Estimates, from a fitted model

Columns: ML-estimated Poisson coefficient; ML-estimated room-temperature thermal conductivity [W m⁻¹ K⁻¹]; ML-estimated highest optical mode frequency [cm-1]
BaTa2 is 0.31, 9, 191
OCa4Ni2N4 is 0.27, 4.7, 923
Ti₀.₉₂Ge₀.₀₈O₀.₉₆₇ is 0.27, 3.6, 597
SrNd₂In₂O₇ is 0.30, 2.2, 653
monoclinic SbH₃C₂O₁₀ (No. 14) is 0.27, 1.8, 2922
YbFeNi₄ is 0.30, 25, 297
PrGa₅.₅₇₆₅Pt₀.₂₉₃₅ is 0.26, 18, 255
AgAl₂ is 0.36, 100, 279